Rough figures, taken from calculations and perturbed at random.

Method: approximate DFT-HSE06; property: binding energy (positive if they attract) (Bi_Ge(+1) + S_Ge(0) → Bi_Ge–S_Ge(+1)); structure: the Bi_Ge-S_Ge associate in diamond-cubic Ge (Fd-3m, cubic); value: about 1.54 eV.
With the approximate r2SCAN+rVV10 with HSE06 band edges functional, the hole barrier from the lower sheet into the upper for a LaOCl/WSe2 heterobilayer (remark: this method failed a lab check: barrier for holes) works out to 2.85 eV.
For the metastable transition level below conduction band (-1/-2) of the Ga_Hf-Y_Zr associate in monoclinic HfZrO4 (Pc, monoclinic, atomically ordered alloy), approximate DFT-HSE06 yields 5.28 eV.
Note that the approximate DFT-HSE06 partition energy (inside Al0.25Ga0.75N less inside GaN) for the Zn-on-Al or Zn-on-Ga substitutional defect at the interface of Al0.25Ga0.75N on (0001) GaN (2.85×10¹⁴ cm⁻²) is about 0.13 eV.
When vacancy-assisted diffusion of substitutional Be on Al sites in corundum Al2O3 (q=-4) (remark: The guest and the vacancy have formal charges of one sign, so they may repel, and be kept together only by the definition) is treated with approximate DFT-r2SCAN, the top of the highest hop in which the guest moves is 0.91 eV.
Next is the P_Si point defect in layer 2 of Si0.5Ge0.5/a-Ni0.50(Si,Ge)0.50 interface sample 4 (site 4, coordination environment: 1 Ni, 2 Ge, 2 Si), where approximate HSE06 (Ansatz, unrelaxed) puts the shift of the electron barrier at -0.44 eV.
For reference, the approximate DFT-HSE06 binding energy (positive if they attract) (Si_La(+1) + v_O(+1) → Si_La–v_O(+2)) for the Si_La-V_O associate in hexagonal La2O3 is -0.02 eV.
Entry for the Mg_Zr-Sc_Zr associate in monoclinic ZrO2 (P2_1/c, monoclinic) (remark: the host may rearrange around Mg_Zr–Sc_Zr(0); the host may rearrange around Mg_Zr(+2); the host may rearrange around Sc_Zr(+1)): approximate DFT-HSE06 binding energy (positive if they attract) (Fermi level at the host's own trapped hole's level) = -0.2 eV.
Approximate DFT-r2SCAN predicts the segregation energy (from the interior of Ge) for B in place of Ge or Si at the interface of Ge on Si(110) (1.59×10¹⁴ per cm²) to be 0.16 eV.
In the case of a substitutional In impurity (Ge or Si site) at the Si0.5Ge0.5-on-Si(111) interface (1.95×10¹⁴ cm⁻²) (remark: the alloy is an ordered stand-in), the partition energy (inside Si0.5Ge0.5 less inside Si) from approximate DFT-HSE06 is about -0.35 eV.
